Estimates, from a fitted model

For each compound: ML-estimated bulk modulus [GPa]; ML-estimated shear modulus [GPa]; ML-estimated melting point [K]; ML-estimated Debye θ [K]; ML-estimated tensile modulus [GPa]
CdNiGe2O6: 146 62 1628 458 160
Y5Al3: 62 34.2 1437 299 90
Cs3In3Mo4Se8S6: 18.6 11.5 1079 158 30
Hf0.95Ir0.05As [P6_3/mmc]: 137 70 2246 307 180
Lu2CBr2: 42.1 23.7 1549 207 60
Y0.4042Ta3In0.1348Te4: 65 29.3 1724 194 76
Na3PO4: 55 29.1 1372 481 71
NiAs2O2 [P63/mmc]: 69 33.8 1100 319 90
Fe2OsO5: 226 81 1650 482 220
In2Mo3S: 122 57 1453 281 150
Na2Ta2Mn6P2O17 [P-3m1]: 106 50 1567 443 120
Zn8O: 85 35.5 831 306 90
YAgGe: 93 56 1752 336 140
PrCu0.54In1.46 [P6_3/mmc]: 63 34.3 1291 239 90
Se0.6S0.4: 11.6 7.5 407 149 19
RbYb3Se2S3: 52 24.9 1625 215 64
Sr2CoF6: 71 34.1 1360 382 80
Hg2MoS4: 27.3 14.1 988 161 36
NdNi0.6B2.4H12: 25.8 14.5 625 356 37
CaMgSi4C3: 125 94 1728 691 220
ScZrTaTi [Im-3m]: 88 31.7 1669 230 80
Lu2Ti3Ge4: 113 66 2000 355 170
NaYb4MnO10: 124 51 1718 365 130
Ca2Ti2.85Mn0.15O8: 152 75 1893 601 190
LaMn0.83Ga0.17O3: 146 65 1972 427 160
NaSi3: 49.6 27.0 936 442 66
CaYSi4N7: 185 109 2214 746 280
Ru3N: 286 109 1659 399 290
Ru2N: 307 98 1728 414 250
NdMn13 [Fm-3c]: 110 68 1531 404 170
SnB2O5: 184 107 1469 695 270
Fe0.3Rh0.7Sb2: 116 63 1249 301 160